Estimates, from a fitted model

Each compound, then its ML-estimated band gap [electron-volts]
Li<sub>0.74</sub>Cu<sub>1.26</sub>ZnSnS<sub>4</sub> = 1.76
Bi3BTe6 = 0.28
cesium cadmium gallium selenide (CsCd<sub>4</sub>Ga<sub>5</sub>Se<sub>12</sub>) = 2.28
mercury zinc sulfide (Hg<sub>0.97</sub>Zn<sub>0.03</sub>S) = 1.39
AlC2 (I4/mmm) = 2.12
potassium lithium arsenide (K<sub>3</sub>Li<sub>3</sub>As<sub>2</sub>) = 1.35
lutetium vanadium iron oxide (LuV<sub>0.1</sub>Fe<sub>1.9</sub>O<sub>4</sub>) = 0.84
Zn<sub>0.06</sub>Cd<sub>2.94</sub>Te<sub>2</sub>MoO<sub>10</sub> = 3.81
rubidium cesium tin iodide (Rb<sub>0.02</sub>Cs<sub>1.98</sub>SnI<sub>6</sub>) = 1.34
AgNb<sub>3</sub>O<sub>10</sub>Sr<sub>2</sub> = 3.20
hexagonal AsH<sub>12</sub>C<sub>4</sub>Br (P6<sub>3</sub>mc) = 5.14
CsErSrSe3 = 3.04
calcium magnesium fluoride (Ca<sub>0.98</sub>Mg<sub>0.02</sub>F<sub>2</sub>) = 11.37
Bi<sub>4</sub>MgRb<sub>7</sub>Br<sub>18</sub>Cl<sub>3</sub> = 2.49
MgBr<sub>0.4</sub>Cl<sub>1.6</sub> = 7.04
BiSb<sub>3</sub>AsP<sub>3</sub> = 0.37
strontium manganese sulfide (Sr<sub>0.97</sub>Mn<sub>0.03</sub>S) = 3.92
Te<sub>0.75</sub>W<sub>0.25</sub>O<sub>3</sub> = 3.21
strontium lead sulfide (Sr<sub>0.7</sub>Pb<sub>0.3</sub>S) = 2.19
titanium cadmium selenide (Ti<sub>0.9</sub>Cd<sub>0.1</sub>Se<sub>2</sub>) = 0.09
Ba<sub>2</sub>As<sub>1.02</sub>Sb<sub>0.98</sub>Se<sub>5</sub> = 1.38
barium iron chloride (Ba<sub>2</sub>FeCl<sub>7</sub>) = 2.32
V<sub>3</sub>Se<sub>3.76</sub>O<sub>0.24</sub> = 0.45
Ge<sub>0.09</sub>Te<sub>0.08</sub>Pb<sub>0.92</sub>Se<sub>0.91</sub> = 0.24